* AlCa$_{3}$AgSb$_{2}$Se$_{2}$ (space group P2$_{1}$/c), neutral Se vacancy, Se-rich growth conditions: ML-r²SCAN formation energy 4.91 eV
* Sr3Mg3Fe2Cu6Sn6Ge4 (space group Pm): ML-r²SCAN plasma frequency 2.81 eV
* Al$_{9}$ScN$_{10}$ (space group P3m1), single Sc ↔ N site swap, charge: 0: ML-r²SCAN energy to exchange two nearby atoms 10.50 eV
* CsSb$_{2}$S$_{4}$ (space group P$\bar{4}$2m), S on the Sb site: ML-r2SCAN with HSE06 band edges (remark: further charges may be stable) transition level above valence band (+1/0) 0.64 eV
* Ca$_{3}$Si$_{4}$ (space group Cmcm): ML-r²SCAN predicted band gap 0.00 eV
* PtK$_{2}$SiTe$_{4}$ (space group I4/mcm), (100) face: ML-r2SCAN+rVV10 ionization energy 5.18 eV
* Mn$_{2}$MgN$_{2}$ (space group P$\bar{3}$m1), N on the Mn site: ML-HSE (remark: further charges may be stable) transition level above valence band (0/-1) 1.07 eV
* Tb/Ga$_{2}$AsP(001): ML-r²SCAN interface energy -3.60 J/m²